These calculated values have been blurred a little, so none is exact

Calculations on a Cl–vacancy defect pair (Cl_S–V_S) in cubic zinc sulfide with approximate HSE yield a binding energy (positive if they attract) (Cl_S(+1) + v_S(0) → Cl_S–v_S(+1)) of 0.27 eV.
Calculations on a Ge–Y defect pair (Ge_Al–Y_Al) in aluminum nitride (AlN) with approximate HSE yield a binding energy (positive if they attract) (Ge_Al(+1) + Y_Al(0) → Ge_Al–Y_Al(+1)) of 0.08 eV.
With approximate HSE, we obtain for Sc on Ga's site next to interstitial H in wurtzite GaN [P63mc] a binding energy (positive if they attract) (Sc_Ga(0) + H_i(+1) → Sc_Ga–H_i(+1)) of -0.06 eV.
Calculations on a H–H defect pair (Hᵢ–Hᵢ) in magnesium oxide (MgO) with approximate HSE yield a binding energy (positive if they attract) (Fermi level at the conduction band's bottom) of 0.29 eV.
Calculations on Ga on Sb's site next to a vacancy of Sb in zinc-blende GaSb [F-43m] with approximate HSE (remark: Ga_Sb–v_Sb(-3) can rearrange into a lower defect; the host may rearrange around Ga_Sb–v_Sb(-3); Ga_Sb–v_Sb can rearrange into a lower defect; v_Sb(-1) can rearrange into a lower defect; v_Sb can rearrange into a lower defect) yield a binding energy (positive if they attract) (Ga_Sb(-2) + v_Sb(-1) → Ga_Sb–v_Sb(-3)) of 0.33 eV.
Calculations on a C–Cl defect pair (C_S–Cl_S) in molybdenite (molybdenum disulfide) [P6₃/mmc, No. 194] with approximate HSE yield a binding energy (positive if they attract) (Fermi level at mid-gap) of 0.81 eV.
With approximate HSE, we obtain for a vacancy–H defect pair (V_O–Hᵢ) in hafnium oxide (HfO₂) [Pca2₁, No. 29] (remark: the atom fills the vacancy) a binding energy (positive if they attract) (v_O(0) + H_i(+1) → v_O–H_i(+1)) of 2.83 eV.
Calculations on a F–vacancy defect pair (F_Te–V_Cd) in cadmium telluride (CdTe) with approximate HSE yield a binding energy (positive if they attract) (F_Te(+1) + v_Cd(0) → F_Te–v_Cd(+1)) of 0.51 eV.
With approximate HSE, we obtain for a Li–Sn defect pair (Li_Zn–Sn_Ga) in IGZO (InGaZnO₄) [P2/m, No. 10] (an ordered alloy) a binding energy (positive if they attract) (Li_Zn(+1) + Sn_Ga(+1) → Li_Zn–Sn_Ga(+2)) of -0.17 eV.
Calculations on a Hf–vacancy defect pair (Hf_Y–V_Y) in C-type yttrium oxide with approximate HSE (remark: the host may rearrange around Hf_Y–v_Y(+1)) yield a binding energy (positive if they attract) (Hf_Y(+1) + v_Y(0) → Hf_Y–v_Y(+1)) of 0.17 eV.
Calculations on a B–O defect pair (B_C–O_C) in cubic diamond (carbon) with approximate HSE yield a binding energy (positive if they attract) (between neutral defects) of 4.94 eV.
Calculations on Al on Si's site next to B on Si's site in diamond cubic Si [Fd-3m] with approximate HSE (remark: Al_Si–B_Si(0) may not be converged) yield a binding energy (positive if they attract) (Al_Si(-1) + B_Si(-1) + 2 h⁺ → Al_Si–B_Si(0)) of 0.11 eV.
Calculations on a C–O defect pair (C_B–O_N) in h-boron nitride [P6₃/mmc, No. 194] with approximate HSE yield a binding energy (positive if they attract) (C_B(-1) + O_N(0) → C_B–O_N(-1)) of 1.81 eV.
With approximate HSE, we obtain for Mg on Al's site next to Zn on Al's site in α-Al2O3 [R-3c] a binding energy (positive if they attract) (between neutral defects) of 0.49 eV.
Calculations on a Zn–H defect pair (Zn_Cu–Hᵢ) in cuprite cuprous oxide with approximate HSE (remark: the host may rearrange around H_i(-1)) yield a binding energy (positive if they attract) (Zn_Cu(0) + H_i(-1) → Zn_Cu–H_i(-1)) of 0.72 eV.
With approximate HSE, we obtain for an Al–Cu defect pair (Al_Zn–Cu_Zn) in zinc oxide (ZnO) a binding energy (positive if they attract) (Al_Zn(+1) + Cu_Zn(0) → Al_Zn–Cu_Zn(+1)) of -0.18 eV.
Calculations on a P–vacancy defect pair (P_Si–V_Si) in 4H-silicon carbide with approximate HSE (remark: P_Si–v_Si can rearrange into a lower defect; v_Si can rearrange into a lower defect) yield a binding energy (positive if they attract) (P_Si(+1) + v_Si(-3) → P_Si–v_Si(-2)) of 1.55 eV.
Calculations on a Si–vacancy defect pair (Si_Zr–V_O) in monoclinic zirconia [P2₁/c, No. 14] with approximate HSE yield a binding energy (positive if they attract) (Fermi level at mid-gap) of 1.17 eV.
With approximate HSE, we obtain for Hf on Si's site next to Si on N's site in β-Si3N4 [P63/m] a binding energy (positive if they attract) (Hf_Si(0) + Si_N(-1) → Hf_Si–Si_N(-1)) of 0.14 eV.
With approximate HSE, we obtain for N on O's site next to Zr on Si's site in α-quartz SiO2 [P3221] a binding energy (positive if they attract) (N_O(-1) + Zr_Si(0) → N_O–Zr_Si(-1)) of -0.21 eV.
With approximate HSE, we obtain for a Zr–vacancy defect pair (Zr_Sc–V_O) in cubic scandium oxide [Ia-3, No. 206] a binding energy (positive if they attract) (Zr_Sc(-1) + v_O(0) → Zr_Sc–v_O(-1)) of 0.24 eV.
With approximate HSE, we obtain for a Sn–Zn defect pair (Sn_In–Zn_In) in bixbyite indium oxide a binding energy (positive if they attract) (Fermi level at the conduction band's bottom) of 0.34 eV.
With approximate HSE, we obtain for a H–O defect pair (Hᵢ–Oᵢ) in ordered Hf₀.₅Zr₀.₅O₂ [Pc, No. 7] (an ordered alloy) a binding energy (positive if they attract) (H_i(+1) + O_i(-2) → H_i–O_i(-1)) of 0.5 eV.
With approximate HSE, we obtain for a Be–Ga defect pair (Be_Ga–Gaᵢ) in β-gallium oxide (remark: Be_Ga–Ga_i(+2) has rearranged away from the named sites) a binding energy (positive if they attract) (between neutral defects) of 4.89 eV.